## amorphous Ta$_{0.73}$Si$_{0.27}$O$_{2.365}$
ML-r2SCAN+rVV10 results
remark: a learned potential made the glass
mass density: 6.08 g/cm^3

## amorphous Al$_{0.77}$Hf$_{0.17}$Zr$_{0.06}$O$_{1.615}$
ML-r2SCAN+rVV10 results
remark: a learned potential made the glass
mass density: 4.72 g/cm^3

## amorphous Ge$_{50}$S$_{29}$Te$_{21}$
ML-r2SCAN+rVV10 results
remark: a learned potential made the glass
mass density: 4.54 g/cm^3

## amorphous As$_{27}$S$_{12}$Se$_{14}$Te$_{47}$
ML-r2SCAN+rVV10 results
remark: a learned potential made the glass
mass density: 4.96 g/cm^3

## amorphous Nb$_{0.8}$Si$_{0.2}$O$_{2.4}$
ML-r2SCAN+rVV10 results
remark: a learned potential made the glass
mass density: 3.74 g/cm^3

## amorphous In78Ge22 oxide
ML-r2SCAN+rVV10 results
remark: a learned potential made the glass
mass density: 6.39 g/cm^3

## amorphous Ge$_{31}$Se$_{33}$Te$_{36}$
ML-r2SCAN+rVV10 results
remark: a learned potential made the glass
mass density: 4.85 g/cm^3

## amorphous Ag$_{3}$Ge$_{29}$La$_{68}$
ML-r2SCAN+rVV10 results
remark: a learned potential made the glass
mass density: 6.29 g/cm^3